Machine-learning estimates, not calculations

zinc-blende indium phosphide, Ag–vacancy pair moving on the In sublattice, charge state -5; ML-estimated DFT (r2SCAN); migration barrier: 1.69 eV
wurtzite GaN (P63mc), Fe on Ga's site next to Mn on Ga's site; surrogate hybrid DFT (HSE06); E_bind ((Fe(Ga)–Mn(Ga))′ formed from Fe(Ga)× + Mn(Ga)′, > 0 is attractive): 0.22 eV
LaAlO3 (R-3c), Si migration by the interstitial mechanism, rhombohedral, charge +4; ML-estimated DFT (r2SCAN); migration barrier: 2.24 eV
ordered Hf0.5Zr0.5O2 (Pc, monoclinic), La atom occupying a Hf lattice site neighboring a Te atom occupying an O lattice site, long-range-ordered alloy; ML-hybrid DFT (HSE06) (remark: shallow levels aren't counted); trap depth Ec − Et (-/3-): 0.29 eV
monoclinic zirconia, Cr interstitial migration, charge state +6; ML-estimated DFT (r2SCAN); migration barrier: 2.1 eV
wurtzite beryllium oxide, S interstitial migration, charge state -2; surrogate DFT (r2SCAN); migration barrier: 2.39 eV
monoclinic hafnium oxide (P2_1/c, monoclinic), Lu atom occupying a Hf lattice site neighboring Cr at an interstitial site; ML-estimated hybrid DFT (HSE06) (remark: shallow levels aren't counted); trap level Et − Ev (3+/2+): 1.32 eV
zircon-type ZrSiO4, Sn interstitial migration, charge state 0; ML-estimated DFT (r2SCAN); migration barrier: 0.43 eV
4H-SiC (P63mc), Nb on C's site next to S on Si's site; estimated hybrid DFT (HSE06); E_bind (Fermi energy at mid-gap, > 0 is attractive): 0.58 eV
rutile tin dioxide (P4_2/mnm, tetragonal), Si atom occupying a Sn lattice site neighboring a Sn vacancy defect; ML-estimated hybrid DFT (HSE06); E_bind (Fermi energy at the valence band edge, > 0 is attractive): 1.55 eV
zinc-blende Si0.5Ge0.5 (F-43m, cubic), F atom occupying a Ge lattice site neighboring O at an interstitial site, long-range-ordered alloy; surrogate hybrid DFT (HSE06) (remark: shallow levels aren't counted); acceptor ionization energy (0/-): 0.79 eV
ZnTe (F-43m), F migration by the interstitial mechanism, zinc-blende, charge +1; ML-predicted DFT (r2SCAN); migration barrier: 0.74 eV
bixbyite indium oxide, I interstitial migration, charge state +3; ML-predicted hybrid DFT (HSE06); migration barrier: 1.55 eV
zinc-blende aluminum arsenide, Ca atom occupying an Al lattice site neighboring vanadium at an interstitial site; ML-hybrid DFT (HSE06); E_bind (neutral pair from neutral constituents, > 0 is attractive): 2.2 eV
zinc-blende ZnS (F-43m, cubic), Cl atom occupying a S lattice site neighboring a Ta atom occupying a Zn lattice site; surrogate hybrid DFT (HSE06); E_bind ((Cl(S)–Ta(Zn))• formed from Cl(S)• + Ta(Zn)×, > 0 is attractive): 0.29 eV
diamond cubic silicon, Ag substitutional neighboring Na at an interstitial site; ML-predicted hybrid DFT (HSE06); E_bind ((Ag(Si)–Na(i))′ formed from Ag(Si)′′ + Na(i)•, > 0 is attractive): 1.13 eV
zinc-blende GaSb (F-43m), Cu on Ga's site next to Mo on Ga's site; ML-estimated hybrid DFT (HSE06); E_bind ((Cu(Ga)–Mo(Ga))′′ formed from Cu(Ga)′′ + Mo(Ga)×, > 0 is attractive): 0.05 eV
wurtzite ZnO (P63mc), B on Zn's site next to Ta on Zn's site; ML-predicted hybrid DFT (HSE06) (remark: shallow levels aren't counted); trap level Et − Ev (3+/2+): 1.84 eV
zinc-blende ZnSe, Sb interstitial migration, charge state +1; ML-estimated DFT (r2SCAN); migration barrier: 0.62 eV
hexagonal lanthanum oxide, Ge atom occupying a La lattice site neighboring a W atom occupying a La lattice site; surrogate hybrid DFT (HSE06) (remark: shallow levels aren't counted); trap level Et − Ev (0/2-): 4.25 eV
α-quartz germanium dioxide (P3_121, trigonal), Ga atom occupying an O lattice site neighboring an Y atom occupying a Ge lattice site; ML-estimated hybrid DFT (HSE06); E_bind ((Ga(O)–Y(Ge))′′ formed from Ga(O)′ + Y(Ge)′, > 0 is attractive): -0.49 eV
cubic diamond (carbon), F at an interstitial site neighboring N at an interstitial site; ML-predicted hybrid DFT (HSE06); E_bind ((F(i)–N(i))× formed from F(i)′ + N(i)•, > 0 is attractive): 2.8 eV
β-gallium oxide, As–vacancy pair moving on the Ga sublattice, charge state -1; ML-predicted DFT (r2SCAN); migration barrier: 3.18 eV
zinc-blende cadmium telluride (F-43m, cubic), F atom occupying a Te lattice site neighboring Ni at an interstitial site; ML-estimated hybrid DFT (HSE06); E_bind (neutral pair from neutral constituents, > 0 is attractive): 0.42 eV